Estimates, from a fitted model

compound | ML-estimated average atomic volume [Å³]
Lu5Eu3O12 14.13
LaMg2CdF7 13.32
CsNbAs2S8 26.4
Ta2H10C4Se3Cl8 17.30
HfAsPd 16.62
Sm3NbS2.85Cr0.15O4 16.62
As2CaGeO8 12.33
SnBiS3 24.2
CuNa5O2N3H5Cl 12.99
FeH2C2S4 17.25
NdNb3O9 (P2_1/m) 12.78
FeTeSe2Br5N2 28.8
Yb2NiTi4O12 10.96
SmMnGe2S7 22.3
Na2HfSnS4 22.1
La2Cu2O2TaSe 17.16
AsMoF9O 14.95
Nb2ZnO2F8 (C2/m) 13.80
BaNiCoF6 13.59
Ge0.2Si0.8O2 12.75
Ir1.06Ru0.94P 13.44
Na4NdIr2O7 12.25
TiW0.5Se0.5O4 12.92
NaMn2P3O10 12.00
FeCuBO4 9.82
Al3Mo3H15S4N3 12.00
K3Sr0.95Ca0.05B5O10 (P-1) 13.62
Ba2Gd2Ge4O13 14.83
Mn2TeO3 14.44
VH5Se2N0.95Cl0.05O7 10.59
Na2NiH4 11.35
RuH8C4Br4O2 14.89